{"formula": "Co4VTaCa4", "sg": "C2/m, no. 12", "xc": "ML-r2SCAN meta-GGA", "Pugh's ductility index (B/G)": 2.03}
{"formula": "AgBa2Sb4Ge3", "sg": "P-4m2, no. 115", "xc": "ML-r2SCAN meta-GGA", "Pugh's ductility index (B/G)": 2.90}
{"formula": "Ru5NiSc6", "sg": "Immm, no. 71", "xc": "ML-r2SCAN meta-GGA", "Pugh's ductility index (B/G)": 2.38}
{"formula": "CoSb5Al4", "sg": "C2/m", "xc": "ML-r2SCAN meta-GGA", "Pugh's ductility index (B/G)": 2.01}